compound	symmetry	system	theory	migration barrier [eV]
monoclinic Nd1 P5	P21/m, no. 11	Nd vacancy hopping, ion charge: 3, path: the easiest	ML-HSE06 on a learned potential's paths	1.7
Rh3Ga	Pm-3n	Rh migration by the vacancy mechanism, path: the easiest	ML-r2SCAN on a learned potential's paths	1.3
monoclinic B1 F5 N4 Se2 Sr3	Cm, no. 8	F diffusing interstitially, ion charge: -1, path: the easiest	ML-HSE06 on a learned potential's paths	0.3
triclinic Al6 Na2 S13 V2	P1, no. 1	Al vacancy hopping, ion charge: 3, path: the easiest	ML-HSE06 on a learned potential's paths	0.9
SrTa4O11	P6322	Sr migration by the interstitial mechanism, charge: 2, path: the easiest	ML-HSE06 on a learned potential's paths	2.0
rhombohedral In7 S8 Tl1	R3m, no. 160	S vacancy hopping, ion charge: 2, path: the easiest	ML-HSE06 on a learned potential's paths	1.1
cubic yttria	Ia-3, no. 206	Y vacancy hopping, ion charge: 3, path: the easiest	ML-HSE06 on a learned potential's paths	2.5
Sb4Te3	Pnnm	Te migration by the interstitial mechanism, path: the easiest	ML-r2SCAN+rVV10 on a learned potential's paths	0.4
orthorhombic Ga1 La4 N1 Zn1	Cmcm, no. 63	N vacancy hopping, path: the easiest	ML-r2SCAN on a learned potential's paths	1.9
Li3TcH6	Pnnm	H migration by the interstitial mechanism, path: the easiest	ML-r2SCAN on a learned potential's paths	0.4
monoclinic Ir2 Li6 O7	C2/m, no. 12	Ir vacancy hopping, ion charge: 3, path: the easiest	ML-r2SCAN on a learned potential's paths	1.9
Ca5Ge2As6	Pbam	Ca migration by the vacancy mechanism, charge: 2, path: the easiest	ML-r2SCAN+rVV10 on a learned potential's paths	0.6
monoclinic K1 Na2 Ni2 O4	P21/c, no. 14	O vacancy hopping, ion charge: -2, path: the easiest	ML-r2SCAN+U on a learned potential's paths	0.9
CaAu2Sb2	I4/mmm	Ca migration by the vacancy mechanism, path: the easiest	ML-r2SCAN on a learned potential's paths	1.4
orthorhombic lanthanum gallate	Pnma, no. 62	La vacancy hopping, ion charge: 3, path: the easiest	ML-HSE06 on a learned potential's paths	3.5
tetragonal Ca1 Pt1 Si3	I4mm, no. 107	Si diffusing interstitially, path: the easiest	ML-r2SCAN on a learned potential's paths	0.2